Estimated by a model fitted to DFT

{"formula": "tetragonal Mo3B2(110)/fcc Cu(110) interface", "xc": "ML-r2SCAN+rVV10", "separation work [J/m²]": 3.97}